Machine-learning estimates, not calculations

{"compound": "orthorhombic NiSi", "space_group": "Pnma", "system": "diffusion of the Hf_{Si}-V_{Si} complex", "method": "estimated r2SCAN meta-GGA", "migration barrier [eV]": 1.86}